Crystal  Method  Remark  Density [g/cm³]
amorphous W₄₈Au₃₅Ba₁₁Hf₆  ML-r2SCAN  a learned potential made the glass  14.13
amorphous Hf₀.₆₄Ta₀.₂₉Al₀.₀₇O₁.₄₅₇N₀.₄₃₅  ML-r2SCAN+rVV10  a learned potential made the glass  9.17
amorphous 63Sc₂O₃·37Lu₂O₃  ML-r2SCAN+rVV10  a learned potential made the glass  6.07
amorphous Co₆₃Hf₃₂Zr₅  ML-r2SCAN  a learned potential made the glass  11.37
amorphous Fe67Al19Pd14  ML-r2SCAN  a learned potential made the glass  7.30
amorphous Si₀.₅₅La₀.₄₅O₀.₇₆₂N₀.₆₇₆  ML-r2SCAN+rVV10  a learned potential made the glass  4.79
amorphous 29Al₂O₃-23.7Sc₂O₃-47.3HfO₂ (mol%)  ML-r2SCAN+rVV10  a learned potential made the glass  5.69
amorphous Hf₀.₇₆Al₀.₁₁B₀.₀₉W₀.₀₄O₁.₀₁₁N₀.₆₁₉  ML-r2SCAN+rVV10  a learned potential made the glass  8.82
amorphous P₃₉W₁₄Se₄₇  ML-r2SCAN+rVV10  a learned potential made the glass  4.59
amorphous Co52B43N5  ML-r2SCAN  a learned potential made the glass  7.30
amorphous Ge₂Se₅₁Sb₄₇  ML-r2SCAN+rVV10  a learned potential made the glass  5.34
amorphous Zn₀.₄₄Si₀.₄Zr₀.₁₆O₀.₇₉₆N₀.₅₀₉  ML-r2SCAN+rVV10  a learned potential made the glass  4.28